Machine-learning estimates, not calculations

Task: estimate the ML-r²SCAN+rVV10 result for P6222 NbGe2(0001) on Cmce P(010) (remark: this method failed a lab check: work of separation).
Answer: work of separation 1.06 J/m²

Q: What does ML-r²SCAN+rVV10 give for NbGa3(001) on top of TaMoN(001)?
A: The work of separation is 1.97 J/m².

Task: estimate the ML-r²SCAN+rVV10 result for C2/m TaSb2(20-1) on I4/mmm Y2BiO2(101).
Answer: work of separation 1.05 J/m²

Task: estimate the ML-r²SCAN+rVV10 result for Hf2Ge(101) on top of Sc2C(0001).
Answer: work of separation 2.42 J/m²